Machine-learning estimates, not calculations

{"compound": "rutile O₂Ti", "system": "gallium–silicon defect pair (GaTi–SiO)", "method": "estimated hybrid DFT (HSE06)", "association energy (energy released on pairing) for neutral defects [eV]": 2.78}
{"compound": "monoclinic Ga₂O₃", "system": "indium–carbon defect pair (In_Ga–Cᵢ)", "method": "ML-hybrid DFT (HSE06)", "association energy (energy released on pairing) for neutral defects [eV]": 0.12}
{"compound": "monoclinic O₂Zr", "space_group": "P2₁/c", "system": "calcium–indium defect pair (CaZr–InZr)", "method": "estimated hybrid DFT (HSE06)", "association energy (energy released on pairing) for Ca_Zr× + In_Zr′ ⇌ (Ca_Zr–In_Zr)′ [eV]": 0.57}
{"compound": "alpha-Al₂O₃", "space_group": "R3̄c", "system": "zinc–sodium defect pair (Zn_Al–Naᵢ)", "method": "ML-estimated hybrid DFT (HSE06)", "association energy (energy released on pairing) for Zn_Al′ + Naᵢ′ ⇌ (Zn_Al–Naᵢ)′′ [eV]": 0.45}
{"compound": "AsGa", "system": "sulfur–yttrium defect pair (SAs–YGa)", "method": "ML-estimated hybrid DFT (HSE06)", "association energy (energy released on pairing) for E_F at the VBM [eV]": 0.33}
{"compound": "HfO₂", "space_group": "Pca2₁", "system": "tungsten–tungsten defect pair (WHf–WHf)", "method": "ML-hybrid DFT (HSE06)", "association energy (energy released on pairing) for E_F at the CBM [eV]": -2.06}
{"compound": "AlN", "system": "potassium–nitrogen defect pair (Kᵢ–Nᵢ)", "method": "surrogate hybrid DFT (HSE06)", "association energy (energy released on pairing) for Kᵢ• + Nᵢ′ ⇌ (Kᵢ–Nᵢ)× [eV]": 1.23}
{"compound": "3C-CSi", "system": "cobalt–sodium defect pair (Coᵢ–Naᵢ)", "method": "estimated hybrid DFT (HSE06)", "association energy (energy released on pairing) for neutral defects [eV]": -0.28}